Q: What does ML-r2SCAN+rVV10 give for PbTe(100) covered by ScTaO4(110) (remark: this method failed a lab check)?
A: The work of separation is 0.43 J m-2.

Q: What does ML-r2SCAN+rVV10 give for Co2B(101) covered by CrO2(101) (remark: this method failed a lab check)?
A: The work of separation is 2.97 J m-2.

Task: estimate the ML-r2SCAN+rVV10 result for Fm-3m LiF(100) on R-3m SrNiF6(11-20) (remark: this method failed a lab check).
Answer: work of separation 0.33 J m-2

Task: estimate the ML-r2SCAN+rVV10 result for CaSO4(010) covered by SnO2(101) (remark: this method failed a lab check).
Answer: work of separation 0.69 J m-2

Q: What does ML-r2SCAN+rVV10 give for InP(110) covered by cubic LaAlO3(110) (remark: this method failed a lab check)?
A: The work of separation is 0.93 J m-2.

Q: What does ML-r2SCAN+rVV10 give for BaTe(100) covered by Ca3PN(100) (remark: this method failed a lab check)?
A: The work of separation is 0.71 J m-2.

Q: What does ML-r2SCAN+rVV10 give for Pm-3m YMg(111) on Pm-3m Fe4N(111) (remark: this method failed a lab check)?
A: The work of separation is 3.24 J m-2.

Q: What does ML-r2SCAN+rVV10 give for LaAsTe(101) covered by SrSiO3(10-1) (remark: this method failed a lab check)?
A: The work of separation is 0.72 J m-2.

Q: What does ML-r2SCAN+rVV10 give for Cmcm BaZnOS(001) on I4/mmm TiAl3(112) (remark: this method failed a lab check)?
A: The work of separation is 1.16 J m-2.

Q: What does ML-r2SCAN+rVV10 give for CuBS2(101) covered by SiC2N4(110) (remark: this method failed a lab check)?
A: The work of separation is 0.56 J m-2.

Q: What does ML-r2SCAN+rVV10 give for Fm-3m ThN(111) on Fm-3m CaF2(111) (remark: this method failed a lab check)?
A: The work of separation is 0.81 J m-2.

Q: What does ML-r2SCAN+rVV10 give for Pm-3m TmTl(110) on Pnma SnSe(100) (remark: this method failed a lab check)?
A: The work of separation is 1.22 J m-2.